NiZrO3 (R3c, #161) by ML-r²SCAN+U (remark: without LO-TO splitting) → top zone-centre optical mode 724 1/cm
Ce3Dy2MgMnGaS11 (Cc, #9) by ML-r²SCAN (remark: without LO-TO splitting) → top zone-centre optical mode 379 1/cm
Sr3CuSb4Te2O18 (P-1, #2) by ML-r²SCAN (remark: without LO-TO splitting) → top zone-centre optical mode 755 1/cm
Ba2Fe2O5 (Imma) by ML-r²SCAN+U (remark: without LO-TO splitting) → top zone-centre optical mode 707 1/cm
NaSiAsTe (Pca21, #29) by ML-r²SCANh (remark: without LO-TO splitting) → top zone-centre optical mode 419 1/cm
RbCO2N5 (P21/c, #14) by ML-r²SCAN (remark: without LO-TO splitting) → top zone-centre optical mode 1657 1/cm
Na15CeTm2Al3O17 (C2, #5) by ML-r²SCAN0 (remark: without LO-TO splitting) → top zone-centre optical mode 749 1/cm
Cu2RuO5 (I4mm) by ML-r²SCAN+U (remark: without LO-TO splitting) → top zone-centre optical mode 943 1/cm
Sc4Pb3 (I-43d, #220) by ML-r²SCAN (remark: without LO-TO splitting) → top zone-centre optical mode 210 1/cm
La2Co3Ni4SnO15 (P-1, #2) by ML-r²SCAN+U (remark: without LO-TO splitting) → top zone-centre optical mode 658 1/cm
MgMnS2O (R-3) by ML-PBEsol+U (remark: without LO-TO splitting) → top zone-centre optical mode 559 1/cm
Sr4Cu3Al (Pmm2, #25) by ML-r²SCAN (remark: without LO-TO splitting) → top zone-centre optical mode 229 1/cm
ZnBe4(CN2)5 (P-1, #2) by ML-r²SCANh (remark: without LO-TO splitting) → top zone-centre optical mode 2156 1/cm
RbCd2I5 (P21/m) by ML-r²SCAN+rVV10 (remark: without LO-TO splitting) → top zone-centre optical mode 181 1/cm
Ba3WO6 (R-3) by ML-r²SCANh (remark: without LO-TO splitting) → top zone-centre optical mode 777 1/cm
GeSiTe3 (P-3, #147) by ML-r²SCAN+rVV10 (remark: without LO-TO splitting) → top zone-centre optical mode 483 1/cm
AgGaY4Te8 (F-43m, #216) by ML-r²SCAN (remark: without LO-TO splitting) → top zone-centre optical mode 199 1/cm
BaCu2SnSe2N2 (C2, #5) by ML-r²SCAN+rVV10 (remark: without LO-TO splitting) → top zone-centre optical mode 970 1/cm
CsSbSe3 (Immm) by ML-r²SCAN+rVV10 (remark: without LO-TO splitting) → top zone-centre optical mode 261 1/cm
RbKFe2Si2O8 (P21, #4) by ML-r²SCAN+U (remark: without LO-TO splitting) → top zone-centre optical mode 1064 1/cm
C8H8Cl2CuN2S2 (C2/c) by ML-r²SCAN+rVV10 (remark: without LO-TO splitting) → top zone-centre optical mode 3423 1/cm
Rb3Mo2Br9 (P63/m) by ML-r²SCAN+U+rVV10 (remark: without LO-TO splitting) → top zone-centre optical mode 245 1/cm
CsNaAg2Te2 (Cmmm, #65) by ML-r²SCAN+rVV10 (remark: without LO-TO splitting) → top zone-centre optical mode 178 1/cm
Be4Se3S (Amm2) by ML-r²SCAN+rVV10 (remark: without LO-TO splitting) → top zone-centre optical mode 625 1/cm